amorphous LaNbO4/Ge interface
functional: ML-r²SCAN with hybrid band edges
remark: a learned potential made the glass; this method failed a lab check
conduction-band offset ΔE_c (barrier for electrons): 2.08 eV

amorphous Ta0.7Si0.3O1.15/GaN interface
functional: ML-r²SCAN with hybrid band edges
remark: a learned potential made the glass; this method failed a lab check
conduction-band offset ΔE_c (barrier for electrons): 1.41 eV

amorphous As0.6Ta0.4O2.5/4H-SiC interface
functional: ML-r²SCAN with hybrid band edges
remark: a learned potential made the glass; this method failed a lab check
conduction-band offset ΔE_c (barrier for electrons): 0.88 eV

amorphous Lu0.6Ti0.4O1.7/1L WS2 interface
functional: ML-r²SCAN with hybrid band edges
remark: a learned potential made the glass; this method failed a lab check
conduction-band offset ΔE_c (barrier for electrons): 1.79 eV